The numbers that follow are not calculations or measurements: all are machine-learned estimates of what the specified method would give. Some random noise has been added.

With exchange and correlation described by surrogate r2SCAN, the relaxed separation work (lower of the values for leaving the impurity on the film or on the substrate) for a film of Be(0001) on YB2(10-11) (aluminium diboride structure) with 2.5 atoms/nm² of O at the interface (remark: not checked against measurements) is about 1.4 J/m2.
For a pair of adjacent defects in Cu2O (Pn-3m) comprising the Pd-on-Cu substitution and a single vanadium interstitial, we find the surrogate HSE06 pair binding strength (energy by which the neutral pair lies below its separate neutral constituents) to be about 0.91 eV.
Surrogate r2SCAN puts the segregation energy (negative when the best interface site is more stable than a site inside the semiconductor) for a single vanadium interstitial at the plane of contact between Hf2Si and Ge(001) (remark: an idealized interface) at -2.8 eV.
Going by surrogate HSE06, the total binding energy (energy released on assembling the neutral cluster from isolated neutral defects) for a vacancy whose nearest neighbours include two N and two In in Ge (Fd-3m) should be 5.0 eV.
The surrogate HSE06 functional places the binding energy (neutral pair relative to its separate neutral parts, positive if bound) for a pair of adjacent defects in zinc-blende AlAs comprising substitutional Br on the As site and interstitial Mn at about -0.1 eV.
Property: trap binding energy (last interstitial only, all species neutral, positive if trapped); system: the defect in Ge made by adding an interstitial vanadium atom to a vacancy with three B on neighbouring lattice sites; surrogate HSE06 value: about 4.3 eV.
Turning to the nearest-neighbour pair of interstitial Au and Br on the As sublattice in In0.5Ga0.5As, with In and Ga in alternate (001) planes (the real alloy is mostly random), the surrogate HSE06 neutral complex binding energy amounts to 0.8 eV.
Turning to a film of Ta(110) on rock salt-type NaCl(001) with 9.0 atoms of Al per square nanometre at the interface (remark: this method failed a lab check: a work of adhesion's change between two substrates), the surrogate r2SCAN+rVV10 relaxed work of separation (impurity left on the energetically preferred surface) amounts to about 0.5 J/m².
With the surrogate r2SCAN functional, the dopant segregation energy (positive if the dopant prefers the semiconductor interior to every interface site) for the H_i defect at the junction of Ga and SiGe(001) (remark: an idealized interface) works out to about -1.1 eV.
The surrogate HSE06 value of the neutral-pair binding energy for a defect pair in SiGe (F-43m) with substitutional Ca on the Si site next to the Ru_Si substitutional defect is 0.7 eV.
For the interfacial work of separation of Re(0001) deposited over 6.7e14 C atoms per square centimetre on YVO4(100) (zircon structure) (remark: not checked against measurements), surrogate r2SCAN yields 0.5 J/m².
For a single Cl interstitial at an interface site in the Pd/Si(111) stack (remark: an idealized interface), the minimum segregation energy (interface minus semiconductor interior, at the most favourable site) at the surrogate r2SCAN level of theory is -3.43 eV.
Note on the S_i defect and Mg on the In sublattice on neighbouring sites in InP (F-43m) (remark: all defects neutral): defect-defect binding energy with surrogate HSE06 is 0.7 eV.
